{"compound": "In5La6Ca", "space_group": "#71", "method": "ML-r²SCAN", "shear modulus [GPa]": 19.9}
{"compound": "AlP–Hg0.1875Zn0.5625Cd0.25S0.4375Se0.4375Te0.125 heterointerface grown on AlP0.5Sb0.5(110)", "method": "ML-HSE06 with spin–orbit coupling", "remark": "this method failed a lab check", "electron barrier from the first layer into the second [eV]": -0.37}
{"compound": "amorphous Si66Al26Ba8 oxynitride with 14% N", "method": "ML-r²SCAN", "remark": "a learned potential made the glass", "static dielectric constant": 6.37}
{"compound": "Sn4AgTa2Na4O11", "space_group": "#7", "method": "ML-r²SCAN", "estimated band gap [eV]": 0.00}
{"compound": "Pt (100) (Fm-3m) deposited on Na2ZnGeTe4 (001) (I-42m)", "method": "ML-r²SCAN+rVV10 with HSE06 band edges", "remark": "this method failed a lab check", "electron barrier [eV]": 0.04}
{"compound": "a-P22Se66Si12", "method": "ML-r²SCAN+rVV10", "remark": "a learned potential made the glass", "Young's modulus [GPa]": 13.6}
{"compound": "BaHf0.5Ge0.5O3/Ba0.5Sr0.5TiO3 on PbZr0.5Sn0.5O3(001)", "method": "an ML model of a dielectric-dependent hybrid with spin–orbit coupling", "remark": "this method failed a lab check", "electron barrier from the first layer into the second [eV]": -2.51}
{"compound": "NiMg4Ca2Se7", "space_group": "#166", "system": "Ni_Se, growth conditions giving the lowest defect formation energy", "method": "ML-r²SCAN+rVV10 with HSE06 band edges", "remark": "further charges may be stable", "formation energy with Fermi level in mid gap [eV]": 2.61}
{"compound": "As (0001)–single-layer WSi2N4 interface", "method": "ML-r²SCAN+rVV10 with HSE06 band edges", "remark": "this method failed a lab check", "electron barrier [eV]": 1.50}
{"compound": "HfZn22", "space_group": "Fd-3m", "system": "(111) surface", "method": "ML-r²SCAN", "surface energy [J/m²]": 1.05}
{"compound": "Os(0001) on YTaO4(−111) (M′-fergusonite structure)", "method": "ML-r²SCAN+rVV10", "remark": "this method failed a lab check", "work of separation [J/m²]": 1.30}
{"compound": "amorphous In75Ta25 oxide", "method": "ML-r²SCAN", "remark": "a learned potential made the glass", "static dielectric constant": 18.0}
{"compound": "crystalline Mo3TiN4 deposited on a-ZrO2", "method": "ML-r²SCAN", "remark": "a learned potential made the glass; this method failed a lab check", "effective work function [eV]": 3.80}
{"compound": "NdSe (100) (Fm-3m)/FePt (101) (P4/mmm)", "method": "ML-r²SCAN+rVV10", "remark": "this method failed a lab check", "work of separation [J/m²]": 2.12}
{"compound": "Mg8Si2Rh", "space_group": "#12", "method": "ML-r²SCAN", "plasma frequency [eV]": 3.79}
{"compound": "La6Ag2Al", "space_group": "Immm", "system": "(001) surface", "method": "ML-r²SCAN", "work function [eV]": 2.78}